Machine-learning estimates for known or invented materials (not calculations)

When monoclinic thulium sesquisulfide (space group C2/m) is calculated with ML-r2SCAN, the optical dielectric constant is 5.81. We ran ML-r2SCAN+rVV10 with HSE06 band edges on a fcc Cu (100) contact to rhombohedral LiNbO3 (11-20) (remark: this method failed a lab check) and found that its barrier height ΦBn is 0.73 eV. When one aluminum and one gallium atom with their lattice sites swapped in tetragonal GaAlSb2 (space group I-42d) (charge: 0) is calculated with ML-r2SCAN+rVV10, the total energy change on exchanging the positions of two nearby atoms is 0.05 eV. When the (10-11) surface of Pt3Ge2 (space group R32) is calculated with an ML model of the study of adsorption in HSE06 (starting from r2SCAN's structures), the H adsorption energy (HSE06) is -0.26 eV.